ML estimates for real and hypothetical materials (not simulated directly)

At the ML-HSE06 hybrid DFT level, MgGaF5 (space group #20) shows a predicted E_g of 8.27 eV. According to ML-HSE06 hybrid DFT, CrSbO (space group #10) has a predicted E_g of 0.00 eV. According to ML-HSEsol, Cd13NbTe7Se7 (space group #146) has a predicted E_g of 0.69 eV. According to ML-G0W0 with spin-orbit coupling, BiRhS (space group P213) has a predicted E_g of 0.66 eV. According to ML-HSE06 hybrid DFT, Ag4Si5O12 (space group #82) has a predicted E_g of 3.29 eV. At the ML-DD-RSH-CAM level, Y3BO6 (space group Cmc21) shows a predicted E_g of 7.69 eV. At the ML-HSEsol level, CuMg2W4SbTe16 (space group #13) shows a predicted E_g of 0.28 eV. According to ML-HSE06 hybrid DFT, LaTiO2N (space group #33) has a predicted E_g of 2.67 eV.